These calculated values have been blurred a little, so none is exact.

The approximate HSE06 + SOC hole barrier from the first layer into the second layer for the In0.25Al0.75As0.1875P0.8125–AlAs0.75P0.0625Sb0.1875 heterointerface, coherently strained to (001)-oriented GaAs is about -0.50 eV.
Density functional theory with approximate HSE06 + SOC puts the hole barrier from the first layer into the second layer for the Hg0.5Mg0.5S–Zn0.375Cd0.625S0.4375Se0.5625 heterointerface, coherently strained to (001)-oriented InP at about -0.23 eV.
In the case of β-Al0.25Ga1.75O3/β-AlGaO3 on β-Ga2O3(010) (remark: this method failed a lab check: barrier for holes), the hole barrier from the first layer into the second layer from approximate dielectric-dependent hybrid + SOC is 0.07 eV.
Next is the Al0.5625Ga0.4375As0.1875P0.8125–Al0.3125Ga0.6875As0.25P0.75 heterointerface, coherently strained to (001)-oriented GaP, where approximate HSE06 + SOC puts the hole barrier from the first layer into the second layer at -0.4 eV.
Our approximate HSE06 + SOC estimate of the hole barrier from the first layer into the second layer for the Hg0.1875Cd0.8125S0.0625Te0.9375–Hg0.625Zn0.3125Cd0.0625Te heterointerface, coherently strained to (001)-oriented Hg0.1875Mg0.8125Te is -0.3 eV.
Result for the In0.0625Al0.9375Sb–In0.0625Al0.5Ga0.4375Sb heterointerface, coherently strained to (110)-oriented AlSb, approximate HSE06 + SOC level, hole barrier from the first layer into the second layer: about 0.00 eV.
Result for the Hg0.125Mg0.875S–Hg0.3125Zn0.1875Cd0.5S heterointerface, coherently strained to (001)-oriented GaAs, approximate HSE06 + SOC level, hole barrier from the first layer into the second layer: about -0.86 eV.
When the Zn0.5Cd0.5S–ZnSe heterointerface, coherently strained to (001)-oriented GaAs is treated with approximate HSE06 + SOC, the hole barrier from the first layer into the second layer is about -0.62 eV.
In the case of La0.5Bi0.5GaO3/Sr0.5Ca0.5TiO3 on La0.5Bi0.5GaO3(001), the hole barrier from the first layer into the second layer from approximate dielectric-dependent hybrid + SOC is about 0.6 eV.
Within approximate HSE06 + SOC, the hole barrier from the first layer into the second layer for the Si0.6875Ge0.3125–Si0.375Ge0.625 heterointerface, coherently strained to (001)-oriented Si0.75Ge0.25 comes to -0.15 eV.
In approximate HSE06 + SOC, the hole barrier from the first layer into the second layer associated with the In0.875Al0.125As–InP heterointerface, coherently strained to (001)-oriented InAs0.0625P0.9375 is about 0.62 eV.
